- Rh6Pd3Sn2NiO18 [No. 81]: ML-r2SCAN+U energy of formation -1.09 eV/atom
- cubic PtSn2(110) on rhombohedral GeSb2Te4(0001): ML-r2SCAN+rVV10 with HSE06 band edges (remark: this method failed a lab check) electron barrier -0.01 eV
- SrTaN2 [P4/nmm], (001) surface: ML-r2SCAN meta-GGA surface energy 0.55 J/m2
- Bi2Ba4Te [No. 122]: ML-HSE06 hybrid DFT predicted band gap 1.44 eV
- ZnSe0.6875Te0.3125/ZnSe on Zn0.4375Mg0.5625S(110): ML-HSE06 + SOC (remark: this method failed a lab check) hole barrier from the first layer into the second 0.64 eV
- I4/mmm In(101) on Pmc21 InGaN2(010) [wurtzite (10-10)]: ML-r2SCAN+rVV10 with HSE06 band edges (remark: this method failed a lab check) electron barrier 0.05 eV
- Hf5Ge3 [P63/mcm], (10-12) surface: ML-GGA-PBEsol work function 4.04 eV
- sulfur in platinum at 900 K: ML-r2SCAN meta-GGA free energy of segregation to grain boundaries -1.14 eV